crystal  symmetry  functional  remark  result
amorphous Fe84Ba13Al3  -  ML-DFT-r2SCAN  a learned potential made the glass  mean coordination number ⟨r⟩ 11.6
titanium cobalt antimonide (110) on a CuBSe2(110) substrate  -  ML-r²SCAN+rVV10  -  interface dipole Δ -0.40 eV
amorphous In45Sb28Te27  -  ML-r²SCAN+rVV10  a learned potential made the glass  mean coordination number ⟨r⟩ 3.7
CaZrP2  R-3m  ML-DFT-r2SCAN  -  elastic constant C12 41 GPa